Machine-learning estimates, not calculations

silicon, single Co interstitial next to an extra Ni atom between lattice sites by estimated HSE06 → pair binding energy (Co_i(0) + Ni_i(0) → Co_i–Ni_i(0)) 0.18 eV
α-quartz SiO2, complex of yttrium at a silicon site and an extra, interstitial potassium atom by estimated HSE06 (remark: shallow levels aren't counted) → 0/-2 level, VBM-referenced 7.31 eV